Just to confirm, the room-temperature ML-estimated C_13 of Ti1.56Al0.44 is 55 gigapascals.